Approximate values from a learned model for materials that may not exist (not calculations).

In0.0625Al0.9375As0.25Sb0.75/In0.625Ga0.375As0.625Sb0.375 heterojunction, strained to GaSb (001) by ML-HSE06 with spin–orbit coupling (remark: this method failed a lab check) → valence band discontinuity ΔEv (positive if higher in the first layer) -0.2 eV